Estimates, from a fitted model

# ML-estimated lattice constant a [angstroms]; ML-estimated bulk modulus [GPa]
Al2SiAu [Fm-3m]: 4.87 111
KLi2Sb [Fm-3m]: 7.0 23.9
ordered CdTe0.5Se0.5 [I-42d]: 6.29 46.9
SCo2As2 [I4/mmm]: 5.12 120
MnFeGe3 [I4mm]: 5.33 121
Eu8Ge30Al16 [Pm-3n]: 8.9 66
LuTaO [P4/nmm]: 3.55 172
Hf2CuSe3 [P-4m2]: 3.78 99
YbNiBi2O6 [R-3]: 6.5 114
Li0.96Cu0.04 [Im-3m]: 5.89 13.8
AlSbSe2S [R3m]: 5.70 27.6
NaHoSe2 [R-3m]: 4.10 42.0
MnNiW3O8 [P6_3mc]: 5.70 170
Pt0.95Ir0.05 [Fm-3m]: 4.84 288
BaCo2Bi2 [I4/mmm]: 4.36 46.1
Zr0.71Ti0.29PbO3 [P4mm]: 4.12 99